crystal, space group, case, functional, remark, result
double-layer ScOCl, -, -, ML-r2SCAN+rVV10, this method failed a lab check, work of separation W_sep 0.21 J/m^2
cubic Si (100)/mullite-type Bi2Al4O9 (010) interface, -, -, ML-r2SCAN+rVV10, this method failed a lab check, W_sep 1.4 J/m^2
Ba2GaTiTe5, P63, -, ML-DD-r2SCANH with spin-orbit coupling, -, estimated energy gap 1.2 eV
Ba15BiPd8W7Se28, P21/m, -, ML-r2SCAN, -, estimated energy gap 0.0 eV
Cs2RbTlO3, Cc, -, ML-r2SCAN+rVV10, without LO-TO splitting, highest optical phonon frequency at Γ 525 cm-1
PtIn2 on N-terminated diamond(110), -, -, ML-r2SCAN with HSE06 band edges, this method failed a lab check, φBn 2.2 eV
V2CrMg, Fm-3m, (210) surface, ML-r2SCAN, -, vacuum work function 3.7 eV
ordered Na0.8Li0.2Cl, C2/m, -, ML-r2SCAN and r2SCAN+rVV10, -, total (electronic + ionic) dielectric constant 7
Sr2Li2ZnO2S2, I4/mmm, (101) surface, ML-r2SCAN, -, surface energy per unit area 0.8 J/m^2
Sc2Zn2B6O3, Fmmm, -, ML-r2SCAN+rVV10, -, estimated energy gap 0.0 eV
"PdSn/Si (110) contact, with segregated Er", -, -, ML-r2SCAN, -, specific interfacial energy 0.3 J/m^2
amorphous Sb12Si9Te63Se16, -, -, ML-r2SCAN+D3, a learned potential made the glass, estimated E_gap (excl. tail states) 1.1 eV
Cu2HfSe3, C2/m, temperature: 300, ML-r2SCAN, -, direction-averaged phonon thermal conductivity of the isotopically pure crystal at 300 K from the Boltzmann transport equation with r2SCAN 1.4 W/(m·K)
Rb2MgFeH6(10-11) surface, P-3m1, -, ML-r2SCAN, -, ionization energy 2.6 eV
Sc5GeO5, C2/m, -, ML-r2SCAN, -, bulk modulus K 134 GPa
olivine-type Ca2GeS4, -, germanium self-interstitial, ML-HSE06, further charges may be stable, E(-1/0) - E_VBM 2.9 eV